Estimates for ideal, clean interfaces

[ML-r2SCAN+rVV10] hcp Er(0001) grown on trigonal HfS2(0001) (remark: this method failed a lab check: work of separation): work of separation = 2.62 J/m²
[ML-r2SCAN+rVV10] face-centered cubic Pd(111) grown on cubic LaSe(100): work of separation = 3.01 J/m²